Learned estimates of DFT results for real and hypothetical materials (not first-principles results).

1. Cd1 Cs1 K1 Sn1 [P-1]: ML-r²SCAN electron effective mass for density of states calculations 0.8 mₑ
2. Ag1 Ge2 O6 Sc1 [C2/c]: ML-r²SCAN electron effective mass for density of states calculations 0.4 mₑ
3. Cl6 Mg1 Sr2 [P-3]: ML-r2SCAN+rVV10 electron effective mass for density of states calculations 0.5 mₑ
4. Ba1 Hg1 Mg1 S3 [Cmcm]: ML-r²SCAN electron effective mass for density of states calculations 0.3 mₑ
5. I1 La1 O4 W1 [C2/m]: ML-r²SCAN electron effective mass for density of states calculations 2.4 mₑ
6. Ag8 Al7 In1 S16 [I-4]: ML-r²SCAN electron effective mass for density of states calculations 0.25 mₑ
7. scandium tellurate [P42/mnm]: ML-r²SCAN electron effective mass for density of states calculations 1.3 mₑ
8. As3 P1 Sn2 Zn2 [C2]: ML-r²SCAN electron effective mass for density of states calculations 0.05 mₑ
9. Rb3TlS3 [C2/m]: ML-r2SCAN+rVV10 electron effective mass for density of states calculations 0.5 mₑ
10. Al1 H8 I1 N2 O2 Si7 [P-1]: ML-r2SCAN+rVV10 electron effective mass for density of states calculations 2.2 mₑ
11. Al1 Ba1 H1 Sn1 [P3m1]: ML-r²SCAN electron effective mass for density of states calculations 0.9 mₑ
12. lanthanum sulfide bromide [P21/c]: ML-r2SCAN+rVV10 electron effective mass for density of states calculations 3 mₑ